Surrogate-model predictions

## 3C-silicon carbide, Li–N complex (Li_i–N_Si)
surrogate HSE06 results
binding energy of the complex (energy released on pairing) for Fermi level at the conduction band minimum: 1.1 eV

## AlN (aluminum nitride), Cr–C complex (Cr_i–C_N)
estimated HSE06 results
binding energy of the complex (energy released on pairing) for C_N^-1 + Cr_i^+2 -> (C_N-Cr_i)^+1: 2.36 eV

## GaN (gallium nitride), Cl–Be complex (Cl_i–Be_i)
estimated HSE06 results
binding energy of the complex (energy released on pairing) for Be_i^+2 + Cl_i^0 -> (Be_i-Cl_i)^+2: 0.57 eV

## beta-silicon nitride in P63/m, hexagonal, Y–La complex (Y_Si–La_Si)
estimated HSE06 results
binding energy of the complex (energy released on pairing) for neutral pair from neutral constituents: 0.81 eV

## monoclinic ZrO2 in P21/c, Cl on O's site next to interstitial vanadium (V, which isn't a vacancy)
estimated HSE06 results
binding energy of the complex (energy released on pairing) for Cl_O^-1 + vanadium_i^-1 -> (Cl_O-vanadium_i)^-2: 0.7 eV

## CdTe (cadmium telluride), vacancy–F complex (Va_Te–F_Te)
ML-HSE06 results
binding energy of the complex (energy released on pairing) for neutral pair from neutral constituents: 0.51 eV

## alpha-quartz silica in P3221, trigonal, vacancy–P complex (Va_Si–P_O)
ML-estimated HSE06 results
binding energy of the complex (energy released on pairing) for neutral pair from neutral constituents: 7.64 eV

## c-indium oxide, Mo–Al complex (Mo_In–Al_In)
surrogate HSE06 results
binding energy of the complex (energy released on pairing) for Al_In^0 + Mo_In^+3 -> (Al_In-Mo_In)^+3: 0.2 eV

## rutile tin dioxide, Fe–B complex (Fe_i–B_Sn)
ML-HSE06 results
binding energy of the complex (energy released on pairing) for B_Sn^-1 + Fe_i^+1 -> (B_Sn-Fe_i)^0: 1.59 eV

## Ge (germanium), Zn–Te complex (Zn_Ge–Te_Ge)
ML-estimated HSE06 results
binding energy of the complex (energy released on pairing) for neutral pair from neutral constituents: 2.95 eV

## Si (silicon), Mn–In complex (Mn_i–In_Si)
estimated HSE06 results
binding energy of the complex (energy released on pairing) for neutral pair from neutral constituents: 1.54 eV

## anatase (titania), pair made of Ti-site Si and Ti-site K
ML-estimated HSE06 results
binding energy of the complex (energy released on pairing) for Fermi level at the conduction band minimum: 0.57 eV

## GaSb (gallium antimonide), Zn–Na complex (Zn_Ga–Na_Ga)
ML-predicted HSE06 results
binding energy of the complex (energy released on pairing) for Fermi level at the conduction band minimum: -0.46 eV

## hexagonal lanthanum oxide, interstitial vanadium atom neighboring a Ca atom occupying a La lattice site
estimated HSE06 results
binding energy of the complex (energy released on pairing) for neutral pair from neutral constituents: 3.94 eV

## β-gallium oxide in C2/m, monoclinic, Zr–Zr complex (Zr_Ga–Zr_Ga)
ML-predicted HSE06 results
binding energy of the complex (energy released on pairing) for Zr_Ga^+1 + Zr_Ga^+1 -> (Zr_Ga-Zr_Ga)^+2: -0.31 eV

## rhombohedral lanthanum aluminate, Ta–Be complex (Ta_La–Be_La)
surrogate HSE06 results
binding energy of the complex (energy released on pairing) for Be_La^-1 + Ta_La^0 -> (Be_La-Ta_La)^-1: 0.52 eV